Predictions of a model fitted to DFT for materials that may not exist.

- Ir2MgGa2 (P4/mbm): ML-r2SCAN Poisson's coefficient ν 0.340
- Cu2Ag8In (C2/m): ML-r2SCAN mean imaginary dielectric constant ε₂ due to interband transitions at wavelengths of 800 to 2500 nm 20.7